Machine-learning estimates for possibly hypothetical materials (not calculations).

When BeSiO3 [C2/c] is calculated with ML-r2SCAN, the mean linear CTE at 300 K is 5.1 ppm/K. When ZnH6C5O4 [P2/c] is calculated with ML-r2SCAN, quasi-harmonic to first order, the mean linear thermal expansion coefficient at 300 K from r2SCAN is 17.8 ppm/K. When calcium monotelluride [R3m] is calculated with ML-r2SCAN+rVV10, quasi-harmonic to first order, the mean linear thermal expansion coefficient at 300 K from r2SCAN is 13.2 ppm/K. We ran ML-r2SCAN, quasi-harmonic to first order on ScAg2Zn [Fm-3m] and found that its mean linear thermal expansion coefficient at 300 K from r2SCAN is 18.3 ppm/K.